interface between NbRh and F-terminated diamond (100) by ML-r²SCAN with HSE06 band edges (remark: this method failed a lab check) -> n-type Schottky barrier 0.75 eV
interface between Zr2Pd and BP (001) by ML-r²SCAN with HSE06 band edges (remark: this method failed a lab check) -> n-type Schottky barrier 0.84 eV